Surrogate-model predictions

## SiC in F-43m, Mn migration by the vacancy mechanism, 3C, on Si's site, paired with a vacancy of Si, charge 0
ML-r2SCAN meta-GGA results
migration barrier: 4.82 eV

## zinc-blende AlAs, diffusion of interstitial Ta, q = +3
surrogate r2SCAN meta-GGA results
migration barrier: 1.77 eV

## rock-salt MgO, V(Mg)-mediated Sr(Mg) diffusion, q = -2
ML-estimated HSE06 hybrid DFT results
migration barrier: 2.5 eV

## ordered ferroelectric Hf0.5Zr0.5O2, diffusion of interstitial Ca, q = +2
surrogate HSE06 hybrid DFT results
migration barrier: 2.09 eV

## monoclinic ZrO2, V(Zr)-mediated Be(Zr) diffusion, q = -6
ML-r2SCAN meta-GGA results
migration barrier: 1.8 eV

## orthorhombic Si2N2O, diffusion of interstitial Ta, q = +1
estimated HSE06 hybrid DFT results
migration barrier: 0.96 eV

## wurtzite BeO, diffusion of interstitial P, q = +1
surrogate HSE06 hybrid DFT results
migration barrier: 1.74 eV

## bixbyite Y2O3, diffusion of interstitial Ti, q = 0
ML-predicted r2SCAN meta-GGA results
migration barrier: 1.52 eV

## diamond-cubic Ge, V(Ge)-mediated Sb(Ge) diffusion, q = +1
ML-HSE06 hybrid DFT results
migration barrier: 1.02 eV

## zircon-type ZrSiO4, V(O)-mediated Br(O) diffusion, q = +1
estimated r2SCAN meta-GGA results
migration barrier: 4.09 eV

## rock-salt TaC, V(Ta)-mediated Ga(Ta) diffusion
ML-estimated r2SCAN meta-GGA results
migration barrier: 4.5 eV

## zinc-blende GaSb, diffusion of interstitial Pd, q = +2
ML-estimated HSE06 hybrid DFT results
migration barrier: 0.62 eV

## GaN in P63mc, I migration by the vacancy mechanism, wurtzite, on N's site, paired with a vacancy of N, charge +1
estimated r2SCAN meta-GGA results
migration barrier: 4.49 eV

## fcc Ni, V(Ni)-mediated Sc(Ni) diffusion
ML-r2SCAN meta-GGA results
migration barrier: 1.36 eV

## zinc-blende ZnTe, diffusion of interstitial Ag, q = +2
ML-r2SCAN meta-GGA results
migration barrier: 0.44 eV

## TiO2 in P42/mnm, Ru migration by the interstitial mechanism, rutile, charge 0
estimated r2SCAN meta-GGA results
migration barrier: 1.22 eV

## rutile GeO2, diffusion of interstitial C, q = +4
estimated r2SCAN meta-GGA results
migration barrier: 1.32 eV

## bixbyite Sc2O3, V(Sc)-mediated B(Sc) diffusion, q = -3
ML-estimated r2SCAN meta-GGA results
migration barrier: 2.06 eV

## GaAs in F-43m, I migration by the interstitial mechanism, zinc-blende, charge +1
ML-predicted HSE06 hybrid DFT results
migration barrier: 1.21 eV

## ZnO in P63mc, Mn migration by the interstitial mechanism, wurtzite, charge +1
ML-r2SCAN meta-GGA results
migration barrier: 0.69 eV

## fcc Ir, V(Ir)-mediated B(Ir) diffusion
estimated r2SCAN meta-GGA results
migration barrier: 1.61 eV

## polar orthorhombic HfO2, diffusion of interstitial Cu, q = -1
ML-predicted r2SCAN meta-GGA results
migration barrier: 1.17 eV

## Ga2O3 in C2/m, Fe migration by the interstitial mechanism, β-phase, charge +1
ML-estimated r2SCAN meta-GGA results
migration barrier: 0.15 eV

## tetragonal SnO, V(O)-mediated C(O) diffusion, q = +2
estimated HSE06 hybrid DFT results
migration barrier: 1.45 eV